Rough figures, taken from calculations and perturbed at random.

Note on Al- or Ga-site Sn at the Al0.5Ga0.5As-on-GaAs(001) interface (1.56×10¹⁴/cm²): E(Ga site, bulk Al0.5Ga0.5As) − E(main interface site) with approximate HSE06 is about 0.00 eV.
The substitutional impurity energy on the aluminum site in the second atomic plane of AlN, referenced to the principal interface site obtained with approximate r2SCAN for Al- or Ga-site Mg at the AlN-on-GaN(0001) interface (2.85×10¹⁴/cm²) is 0.1 eV.
The ΔE (main interface site → interfacial interstitial site) that approximate r2SCAN assigns to the bromine interstitial defect at the interface formed by Si0.75Ge0.25 on the (001) face of silicon (1.69×10¹⁴/cm²) (remark: the alloy is an ordered stand-in) is about 0.02 eV.
Based on approximate r2SCAN, the E(Ge site, bulk Si0.25Ge0.75) − E(main interface site) for Ga in place of Ge or Si at the interface of Ge on Si0.25Ge0.75(001) (1.59×10¹⁴ per cm²) (remark: the alloy is an ordered stand-in) is estimated at 0.14 eV.
When Ge replacing Ga at the interface between InAs and the GaSb(001) substrate (1.33×10¹⁴/cm²) is treated with approximate r2SCAN, the substitutional impurity energy on the gallium site in the second atomic plane of GaSb, referenced to the principal interface site is about 0.02 eV.
Note that the approximate r2SCAN E(In site, bulk In0.5Ga0.5P) − E(main interface site) for Fe in place of Ga or In at the interface of In0.5Ga0.5P on GaAs(001) (1.56×10¹⁴ per cm²) is 0.1 eV.
Next is O replacing As at the interface between In0.5Al0.5As and the In0.5Ga0.5As(001) substrate (1.44×10¹⁴/cm²), where approximate HSE06 puts the E(As site, bulk In0.5Ga0.5As) − E(main interface site) at about 1.03 eV.
Evaluating the substitutional impurity energy on the gallium site in the second atomic plane of Al0.25Ga0.75N, referenced to the principal interface site for Al- or Ga-site In at the Al0.25Ga0.75N-on-GaN(0001) interface (2.85×10¹⁴/cm²) with approximate HSE06 gives about 0.02 eV.
Question: For Na as an interstitial at the interface of GaAs on Ge(110) (1.46×10¹⁴ per cm²), what is the energy difference, bulk interstitial in GaAs minus principal interface site in approximate HSE06? Answer: about 0.16 eV.
Modelling N substituting for Ge or Si at the Si/Si0.75Ge0.25(001) interface (1.66×10¹⁴/cm²) (remark: another sort of site lies lower; the alloy is an ordered stand-in; a nearly equal site gives another shift) with approximate r2SCAN, one finds that the energy difference, bulk interstitial in Si0.75Ge0.25 minus principal interface site is -0.35 eV.
Approximate HSE06 E(Ga site, bulk Al0.25Ga0.75N) − E(main interface site) for Sn in place of Al or Ga at the interface of Al0.25Ga0.75N on GaN(0001) (2.85×10¹⁴ per cm²): 0.1 eV.
For the ΔE (main interface site → interfacial interstitial site) of a substitutional N impurity (Ge or Si site) at the Ge-on-Si(001) interface (1.69×10¹⁴/cm²) (remark: another sort of site lies lower), approximate HSE06 yields about -0.3 eV.
Using approximate r2SCAN, we find that the E(Ge site, bulk Si0.5Ge0.5) − E(main interface site) for Si0.5Ge0.5 on (001) Si with As substitution for either Ge or Si at the interface (1.69×10¹⁴/cm²) (remark: the alloy is an ordered stand-in) is 0.03 eV.
Using approximate HSE06, we find that the E(Si site, interior of Si) − E(main interface site) for Si0.75Ge0.25 on (110) Si with C substitution for either Ge or Si at the interface (1.19×10¹⁴/cm²) (remark: the alloy is an ordered stand-in) is about 0.06 eV.
